Machine-learning estimates, not calculations

Q: What does ML-r2SCAN+rVV10 give for the TaSb2(001)/Ba3W2O9(01-12) interface (remark: this method failed a lab check: work of separation)?
A: The work of separation per unit area is 1.1 J m-2.

Q: What does ML-r2SCAN+rVV10 give for Pm-3m ScRh3(100) on P63/mmc Co(10-10)?
A: The work of separation per unit area is 3.97 J m-2.

Q: What does ML-r2SCAN+rVV10 give for the FeNi(101)/PdAs2(110) interface?
A: The work of separation per unit area is 2.47 J m-2.

Q: What does ML-r2SCAN+rVV10 give for the CaSb2O6(10-12)/KF(100) interface?
A: The work of separation per unit area is 0.66 J m-2.

Q: What does ML-r2SCAN+rVV10 give for the Ti(0001)/Ti3O(0001) interface?
A: The work of separation per unit area is 4.69 J m-2.

Task: estimate the ML-r2SCAN+rVV10 result for the CoAl(110)/antifluorite-type Na2O(110) interface (remark: this method failed a lab check: a work of adhesion's change between two substrates).
Answer: interface separation energy 1.27 J m-2

Q: What does ML-r2SCAN+rVV10 give for the CuAl2(101)/Cu3AsS4(010) interface (remark: this method failed a lab check: work of separation)?
A: The work of separation per unit area is 1.81 J m-2.

Task: estimate the ML-r2SCAN+rVV10 result for the TmIn3(110)/cubic NbN(100) interface.
Answer: work of separation per unit area 1.66 J m-2

Q: What does ML-r2SCAN+rVV10 give for the ScRh3(111)/In(101) interface?
A: The work of separation per unit area is 2.86 J m-2.

Task: estimate the ML-r2SCAN+rVV10 result for the CuScO2(10-10)/AgInSe2(103) interface.
Answer: work of separation per unit area 0.78 J m-2

Task: estimate the ML-r2SCAN+rVV10 result for the Ti3SiC2(0001)/ScSb(100) interface.
Answer: work of separation per unit area 2.75 J m-2

Task: estimate the ML-r2SCAN+rVV10 result for the Ru5Si3(010)/Li(110) interface.
Answer: work of separation per unit area 2.57 J m-2

Task: estimate the ML-r2SCAN+rVV10 result for the Nb3Te4(10-10)/Sr3BiN(100) interface (remark: this method failed a lab check: work of separation).
Answer: work of separation per unit area 1.5 J m-2

Task: estimate the ML-r2SCAN+rVV10 result for the hexagonal Co(10-10)/BaSnO3(110) interface (remark: this method failed a lab check: work of separation).
Answer: work of separation per unit area 2.25 J m-2

Q: What does ML-r2SCAN+rVV10 give for the Ra(100)/Nb3Pt(111) interface?
A: The work of separation per unit area is 1.81 J m-2.

Task: estimate the ML-r2SCAN+rVV10 result for the Ni(110)/W2C(101) interface.
Answer: work of separation per unit area 4.96 J m-2

Q: What does ML-r2SCAN+rVV10 give for the Ag(100)/CdF2(111) interface (remark: this method failed a lab check: work of separation)?
A: The work of separation per unit area is 0.71 J m-2.

Task: estimate the ML-r2SCAN+rVV10 result for the Pd7Se4(010)/AlB2-type YSi2(10-10) interface.
Answer: work of separation per unit area 2.73 J m-2

Task: estimate the ML-r2SCAN+rVV10 result for the V(110)/FeSi-type RhSi(001) interface (remark: this method has passed no lab check, and failed one on pairs that react).
Answer: interface separation energy 4.4 J m-2

Task: estimate the ML-r2SCAN+rVV10 result for P-6m2 NbN(10-11) on I4/mcm Ta2Ni(101).
Answer: work of separation per unit area 4.73 J m-2

Q: What does ML-r2SCAN+rVV10 give for the CoGe(110)/TaSe3(10-1) interface?
A: The work of separation per unit area is 0.73 J m-2.

Q: What does ML-r2SCAN+rVV10 give for the HfB2(0001)/ZnO(10-10) interface (remark: this method failed a lab check: work of separation)?
A: The work of separation per unit area is 3.5 J m-2.

Q: What does ML-r2SCAN+rVV10 give for the Sr2ZnN2(001)/BaZnF4(110) interface?
A: The work of separation per unit area is 1.06 J m-2.

Q: What does ML-r2SCAN+rVV10 give for Pm-3m ScPt3(100) on F-43m GaSb(100) (remark: this method failed a lab check: work of separation)?
A: The work of separation per unit area is 3.08 J m-2.